{"formula": "monoclinic Zn3P2S8(311)", "sg": "C2/c, no. 15", "xc": "ML-r²SCAN+rVV10", "specific surface energy [J/m²]": 0.37}
{"formula": "non-crystalline Ga4As22Te47Se27 (at.%)", "xc": "ML-DFT-HSE06", "remark": "a learned potential made the glass", "estimated electronic gap not counting tail states [eV]": 1.47}
{"formula": "monoclinic K2UAs2O9", "sg": "P21, no. 4", "xc": "ML-DFT-r2SCAN", "low-frequency dielectric constant": 7.9}
{"formula": "monoclinic CaGe(PO4)2", "sg": "C2/c, no. 15", "xc": "ML-DFT-r2SCAN", "remark": "without LO-TO splitting", "ω_max(Γ) [cm⁻¹]": 1223}
{"formula": "ZrSiSe contact to single-layer BiOI", "xc": "ML-r²SCAN+rVV10", "unrelaxed W_sep [J/m²]": 0.24}
{"formula": "Cs2PtF5·H2O", "sg": "Cmcm", "xc": "ML-r²SCAN+U+rVV10", "remark": "without LO-TO splitting", "ω_max(Γ) [cm⁻¹]": 3658}
{"formula": "triclinic C12H15N3O4(001)", "sg": "P1, no. 1", "case": "from the bulk band edges", "xc": "ML-DFT-HSE06", "ionization potential [eV]": 5.86}
{"formula": "trigonal MgMn2I6", "sg": "P-31m, no. 162", "xc": "ML-DFT-HSE06", "estimated energy gap [eV]": 3.78}
{"formula": "amorphous Zn76Ta15Ge9 oxide", "xc": "ML-r²SCAN+rVV10", "remark": "a learned potential made the glass", "E-modulus [GPa]": 91}
{"formula": "BaAs2O6", "sg": "C2/c", "case": "F on O's site", "xc": "ML-DFT-HSE06", "remark": "further charges may be stable", "(0/−) thermodynamic transition level above the valence band edge [eV]": 3.19}
{"formula": "La3MgPt", "sg": "C2/m", "xc": "ML-DFT-r2SCAN", "room-temperature resistivity [μΩ-cm]": 152}
{"formula": "cubic Fe2NiSnC", "sg": "Pm-3m, no. 221", "xc": "ML-DFT-r2SCAN", "free-carrier plasma frequency [eV]": 2.32}
{"formula": "tetragonal Mg3ZnTe8", "sg": "P4/m, no. 83", "xc": "ML-r²SCAN and r²SCAN+rVV10", "low-frequency dielectric constant": 15.9}
{"formula": "tetragonal MnNi2Ir3", "sg": "P4/mmm, no. 123", "xc": "ML-DFT-r2SCAN", "B0 [GPa]": 257}
{"formula": "non-crystalline SiO2–PbO (70 mol% SiO2, 30 mol% PbO)", "xc": "ML-r²SCAN+rVV10", "remark": "a learned potential made the glass", "volumetric mass density [g cm⁻³]": 4.26}
{"formula": "Mg2CaBN3", "sg": "P4/mmm", "case": "N vacancy", "xc": "ML-DD-RSH-CAM", "remark": "further charges may be stable", "(+/0) thermodynamic transition level above the valence band edge [eV]": 2.21}
{"formula": "triclinic Hf2Zn2Ni2GePtO12", "sg": "P1, no. 1", "xc": "ML-DFT-r2SCAN", "remark": "without LO-TO splitting", "ω_max(Γ) [cm⁻¹]": 734}
{"formula": "hexagonal TlTaS2", "sg": "P-6m2, no. 187", "xc": "ML-r²SCAN, quasi-harmonic to first order", "mean linear thermal expansion coefficient at 300 K from r2SCAN [10⁻⁶/K]": 15.0}
{"formula": "tetragonal CuZn2AlS4", "sg": "I-4, no. 82", "case": "interstitial hydrogen, under the most favorable growth conditions for the defect", "xc": "ML-r²SCAN+rVV10 with HSE06 band edges", "remark": "further charges may be stable", "ΔHf (EF = E_VBM + Eg/2) [eV]": 2.07}
{"formula": "non-crystalline Ni31B59N10 (at.%)", "xc": "ML-DFT-r2SCAN", "remark": "a learned potential made the glass", "ΔEf [eV atom⁻¹]": -0.04}
{"formula": "Pd4Se(001)/BeSiN2(010)", "xc": "ML-r²SCAN+rVV10", "remark": "this method failed a lab check", "work of separation (WoS) [J/m²]": 2.35}
{"formula": "non-crystalline Si0.67Te0.33O0.86N0.76", "xc": "ML-r²SCAN+rVV10", "remark": "a learned potential made the glass", "E-modulus [GPa]": 102}
{"formula": "monoclinic Y6CSe2", "sg": "P21/c, no. 14", "xc": "ML-r²SCAN+rVV10", "estimated energy gap [eV]": 0.00}
{"formula": "NaAgZrSe2S", "sg": "Pnma", "xc": "ML-DFT-r2SCAN", "optical dielectric constant calculated with r2SCAN": 8.3}